Machine-learning estimates, not calculations

| Formula | Symmetry | System | Functional | Remark | Result |
|---|---|---|---|---|---|
| zinc-blende SiGe | - | B_Ge-Be_i complex, an ordered alloy | surrogate HSE06 | shallow levels aren't counted | transition level above valence band (+1/-1) 0.65 eV |
| monoclinic HfO2 | - | N_i defect directly beside an extra Na atom between lattice sites | ML-predicted HSE06 | shallow levels aren't counted | transition level for 0/-2 relative to the VBM 3.47 eV |
| SiC | P63mc | Sr substituting Si and migrating via a Si vacancy [-2], 4H | surrogate HSE06 | - | hopping barrier for long-range diffusion 4.03 eV |
| β-Ga2O3 | - | Zn on Ga's site next to interstitial O | surrogate HSE06 | - | binding energy (positive if they attract) (Zn_Ga(+1) + O_i(+1) → Zn_Ga–O_i(+2)) 0.43 eV |
| wurtzite ZnO | - | Ag on Zn's site next to Mn on Zn's site | ML-predicted HSE06 | - | binding energy (positive if they attract) (Fermi level at the valence band's top) 0.1 eV |
| cubic GaAs | - | one Ni atom in place of a host Ga atom directly beside substitutional Ta on the Ga site | surrogate HSE06 | - | charge-conserving binding energy for Ni_Ga(-1) + Ta_Ga(0) → Ni_Ga–Ta_Ga(-1) 0.08 eV |
| Si2N2O | Cmc21 | silicon at an oxygen site beside oxygen on the nitrogen site | surrogate HSE06 | shallow levels aren't counted | ε(+2/+1) above the valence band maximum 0.71 eV |
| SnO2 | - | interstitial S atoms, q = +4, rutile | ML-estimated r2SCAN | - | migration barrier 1.59 eV |